| compound | theory | remark | work of separation per unit area [J m⁻²] |
|---|---|---|---|
| Rb2Te (111) with an AgAlTe2 (101) overlayer | ML-r²SCAN+rVV10 | this method failed a lab check | 0.33 |